1. MoO₃(100) [Pnma] on GdGaO₃(100) [Pnma], fit 2: ML-r2SCAN+rVV10 with HSE06 band edges (remark: 4f levels left out) valence-band edge of MoO₃ above that of GdGaO₃ -1.55 eV
2. hexagonal Pd₆Sn₂Ge (#189): ML-r2SCAN heat of formation -0.52 eV atom⁻¹
3. orthorhombic ScPbF₅ (#71): ML-HSE06 predicted E_gap 5.99 eV
4. monoclinic C₁₂H₆O₄S₄ (#14), neutral missing O atom (VO), O-rich: ML-HSE06 energy of formation 2.36 eV
5. trigonal CsPt₂S₃ (#164): ML-DD-r2SCANH with spin-orbit coupling predicted E_gap 2.38 eV
6. SiGe(100) contacted by Ta₃Sn: ML-r2SCAN with HSE06 band edges (remark: this method failed a lab check) n-type SBH 0.61 eV
7. Ti4GeSi7 (I212121), Ge and Si on each other's sites, charge: 0: ML-r2SCAN formation energy of a pair of neighbouring anti-site defects -0.05 eV
8. a-SiO₂/(Nb,Ta)O_x/a-HfO₂ (Nb:Ta = 75:25 in the interlayer): ML-r2SCAN (remark: a learned potential made the glass; this method failed a lab check; the HfO2 is largely crystalline) change in threshold voltage -0.232 V